{"compound": "NiZr4Ru3In", "space_group": "P4/nmm", "method": "ML-GGA-PBEsol", "bulk modulus B [GPa]": 164}